Values estimated by a neural network for known or invented materials (not calculations)

Task: estimate the ML-DFT-r2SCAN result for monoclinic Hf4Cd2O9F2 in C2/m, #12.
Answer: glass limit of κ_lat 1.0 W/m·K

Q: What does ML-DFT-r2SCAN give for tetragonal InNbTi2 in P4/mmm, #123 (remark: probably metallic, and in good metals electrons carry most of the heat)?
A: The glass limit of κ_lat is 0.9 W/m·K.